Neural-network predictions for materials that may not exist (not first-principles results):

Pr3O4I (space group R-3) by ML-r²SCAN => shear modulus 29.2 GPa